Predictions of a model fitted to DFT for possibly hypothetical materials (not simulated directly).

ML-r2SCAN+rVV10 run on K₂PdCl₆(111) grown on rhombohedral Al₂O₃(011̄2) (remark: this method failed a lab check) finished: work of separation W_sep = 0.48 J/m²
ML-r²SCAN run on monoclinic LaAuGa₄ in P2₁/m finished: shear elastic modulus = 31.6 GPa